Surrogate-model predictions

1. 4H-SiC (space group P63mc), Hf on C's site next to interstitial Li: ML-estimated HSE06 hybrid DFT (remark: shallow levels aren't counted) (−1/+1) transition level above the valence band 3 eV
2. monoclinic IGZO (InGaZnO₄) (space group No. 10), barium substitutional on zinc paired with an yttrium substitutional on indium, ordered arrangement of the alloy atoms: ML-predicted HSE06 hybrid DFT (remark: shallow levels aren't counted) (0/+1) donor level above the valence band 0.49 eV
3. rutile (titanium dioxide), iron substitutional on titanium paired with an oxygen monovacancy: estimated HSE06 hybrid DFT (remark: shallow levels aren't counted) (0/+1) donor level above the valence band 2.91 eV
4. monoclinic hafnium oxide, barium substitutional on hafnium paired with a lanthanum substitutional on hafnium: surrogate HSE06 hybrid DFT (remark: shallow levels aren't counted) (0/+1) donor level above the valence band 0.48 eV
5. cubic boron nitride (BN) (space group No. 216), zirconium substitutional on boron paired with a boron monovacancy: ML-predicted HSE06 hybrid DFT (remark: shallow levels aren't counted) (−2/−1) double acceptor level above the valence band 3.19 eV
6. monoclinic HZO (HfZrO₄) (space group No. 7), fluorine substitutional on oxygen paired with a titanium substitutional on zirconium, ordered arrangement of the alloy atoms: ML-predicted HSE06 hybrid DFT (remark: shallow levels aren't counted) (+1/+2) double donor level above the valence band 0.51 eV
7. α-alumina, zinc substitutional on aluminum paired with an interstitial fluorine atom: estimated HSE06 hybrid DFT (remark: shallow levels aren't counted) (0/+1) donor level above the valence band 0.47 eV
8. zircon (ZrSiO₄), sodium substitutional on zirconium paired with a scandium substitutional on zirconium: ML-HSE06 hybrid DFT (remark: shallow levels aren't counted) (−4/−2) transition level above the valence band 2.06 eV
9. sphalerite (zinc sulfide), carbon substitutional on zinc paired with an interstitial carbon atom: surrogate HSE06 hybrid DFT (remark: shallow levels aren't counted) (−2/0) transition level above the valence band 2.77 eV
10. β-gallium oxide (space group No. 12), interstitial gallium paired with interstitial gallium: ML-predicted HSE06 hybrid DFT (remark: shallow levels aren't counted) (0/+2) transition level above the valence band 4.02 eV
11. diamond-cubic germanium (space group No. 227), substitutional aluminum atom paired with a substitutional oxygen atom: ML-estimated HSE06 hybrid DFT (remark: shallow levels aren't counted) (0/+1) donor level above the valence band 0.34 eV
12. α-quartz silica, carbon substitutional on silicon paired with a phosphorus substitutional on oxygen: surrogate HSE06 hybrid DFT (remark: shallow levels aren't counted) (+2/+3) triple donor level above the valence band 0.74 eV
13. beta-Si3N4 (space group P63/m), P on Si's site next to Sr on Si's site: ML-estimated HSE06 hybrid DFT (remark: shallow levels aren't counted) (+1/+2) double donor level above the valence band 0.14 eV
14. wurtzite AlN (space group P63mc), Ge on Al's site next to Mn on Al's site: estimated HSE06 hybrid DFT (remark: shallow levels aren't counted) (−2/0) transition level above the valence band 5.15 eV
15. diamond (carbon), interstitial cobalt atom paired with an interstitial hydrogen atom: ML-predicted HSE06 hybrid DFT (remark: shallow levels aren't counted) (0/+1) donor level above the valence band 1.98 eV
16. sinoite (disilicon dinitride oxide), fluorine substitutional on nitrogen paired with an interstitial cobalt atom: ML-estimated HSE06 hybrid DFT (remark: shallow levels aren't counted) (−1/0) acceptor level above the valence band 4.1 eV
17. tetragonal rutile tin dioxide, silver substitutional on tin paired with a nitrogen substitutional on oxygen: estimated HSE06 hybrid DFT (remark: shallow levels aren't counted) (−1/0) acceptor level above the valence band 1.91 eV
18. hexagonal La2O3 (space group P-3m1), Ga on La's site next to Sn on La's site: surrogate HSE06 hybrid DFT (remark: shallow levels aren't counted) (−5/−3) transition level above the valence band 5.01 eV
19. wurtzite gallium nitride, barium substitutional on gallium paired with a carbon substitutional on nitrogen: ML-HSE06 hybrid DFT (remark: shallow levels aren't counted) (+2/+4) transition level above the valence band 0.54 eV
20. bixbyite In2O3 (space group Ia-3), Y on In's site next to interstitial F: ML-HSE06 hybrid DFT (remark: shallow levels aren't counted) (0/+1) donor level above the valence band 0.16 eV
21. cubic calcium fluoride (CaF₂) (space group No. 225), oxygen substitutional on fluorine paired with a tin substitutional on calcium: ML-HSE06 hybrid DFT (remark: shallow levels aren't counted) (+2/+3) triple donor level above the valence band 1.05 eV
22. monoclinic zirconia, oxygen–zirconium divacancy: ML-estimated HSE06 hybrid DFT (remark: shallow levels aren't counted) (+1/+2) double donor level above the valence band 1.17 eV